# Properties predicted by machine learning

Calculations on (TeO$_2$)$_{0.713}$(Al$_2$O$_3$)$_{0.086}$(PbO)$_{0.138}$(La$_2$O$_3$)$_{0.063}$ glass with ML-r2SCAN+rVV10 (remark: a learned potential made the glass) yield a formation energy per atom (E$_{form}$) of -1.69 eV/atom.

With ML-r2SCAN+rVV10 with HSE06 band edges, we obtain for the Fm$\bar{3}$m Pb(100)/Pm$\bar{3}$m BaZrO$_3$(100) contact, lattice match 2 (remark: this method failed a lab check) an n-type Schottky barrier of 1.30 eV.

With ML-RPBE, we obtain for the (100) surface of CoNiAg6 in Pmn21 a H adsorption energy (RPBE) of -0.11 eV.

Calculations on a Ba$_{0.5}$Sr$_{0.5}$Hf$_{0.25}$Ti$_{0.75}$O$_3$/BaSn$_{0.5}$Ti$_{0.5}$O$_3$ heterostructure on a (001) PrScO$_3$ substrate with an ML model of a dielectric-dependent hybrid + SOC (remark: this method failed a lab check) yield a ΔE$_v$ (Ba$_{0.5}$Sr$_{0.5}$Hf$_{0.25}$Ti$_{0.75}$O$_3$ relative to BaSn$_{0.5}$Ti$_{0.5}$O$_3$) of 0.35 eV.

With ML-r2SCAN+rVV10, we obtain for monolayer MoSi2N4 on NiTe2 an unrelaxed W$_{sep}$ of 0.29 J/m².

Calculations on As7 B1 C15 Np1 Pa21 in No. 194 with ML-r²SCAN yield a predicted E$_{gap}$ of 0.00 eV.

Calculations on Zr$_3$Au/ZnTe(001) with ML-r2SCAN with HSE06 band edges (remark: this method failed a lab check) yield an n-type Schottky barrier of 1.09 eV.

With ML-r²SCAN, we obtain for Ge16 O47 Tb8 Y8 in No. 6 a B$_0$ of 144 GPa.